However they are worded, all statements below give machine-learned estimates of the named method's results, not calculations or measurements. Some random noise has been added.

The ML-r2SCAN interfacial segregation energy (energy at the preferred interface site, taking the semiconductor interior as zero) for Ta<sub>2</sub>B on Si(110) with interstitial platinum at the interface (remark: an idealized interface) is about -2.4 eV.
The entry for vanadium at the Ge position neighboring an interstitial Pd atom in zinc blende GeSi (F-43m, ordered arrangement of the alloy atoms) records the ML-HSE06 binding energy of the complex for neutral defects (positive = bound) as 1.1 eV.
Going by ML-HSE06, the pairing energy for neutral pair from neutral constituents (positive means attraction) for the Be(Si)–Mg(Si) pair in Si-I should be 1.4 eV.
Method: ML-r2SCAN; property: segregation energy; structure: silicon at a site normally held by Ge at the interface of VSi<sub>2</sub> on Ge(111) (remark: an idealized interface); value: 0.03 eV.
Applied to Si-site Bi complexed with an interstitial Hf atom (Bi_Si–Hfᵢ) in zinc-blende SiGe (No. 216, ordered alloy), ML-HSE06 gives the association energy (neutral pair from neutral constituents, positive means attraction) as about 0.2 eV.
Going by ML-r2SCAN, the bulk-to-interface segregation energy for the GdSi<sub>2</sub>/Si(110) interface with an extra nitrogen atom between lattice sites (remark: an idealized interface) should be -2.9 eV.
ML-HSE06 predicts the binding energy (neutral defects, positive if bound) for the sodium–rhenium complex (Na_{Si}–Re_{Si}) in diamond cubic Si to be 1.6 eV.
Next is the gallium–nitrogen complex (Ga$_\text{Si}$–N$_\text{i}$) in zinc-blende SiGe (an ordered alloy), where ML-HSE06 puts the pairing energy (energy released on pairing) for neutral pair from neutral constituents at about 1.1 eV.
The ML-HSE06 data give the complex binding energy (positive = bound) for neutral defects for the (Mn_Ge–Liᵢ) defect complex in zinc-blende GeSi (an ordered alloy) as about 1.96 eV.
The ML-r2SCAN number for the best-site segregation energy (interface minus semiconductor interior) of Mo on Ge(001) with beryllium on a host lattice site at the interface (remark: an idealized interface) is -1.19 eV.
Next is the vacancy-centred TeGa3V cluster in silicon-I (remark: all defects neutral), where ML-HSE06 puts the total cluster binding energy at about 6.70 eV.
Applied to the Rh(111)/ThO<sub>2</sub>(111) stack with 5.5 atoms of fluorine per square nanometre between the layers (remark: not checked against measurements), ML-r2SCAN gives the work of separation as 1.18 J/m².
In this work, the E_bind for neutral pair from neutral constituents (positive if bound) for the (Ti_Si–Li_Si) defect complex in 4H-carborundum at the ML-HSE06 level is 0.3 eV.
The solute segregation energy (energy with the dopant at its preferred interface site less that with it in the semiconductor) that ML-r2SCAN assigns to one boron atom in an interstitial position at the interface of VSi<sub>2</sub> on SiGe(001) (remark: an idealized interface) is -3.55 eV.
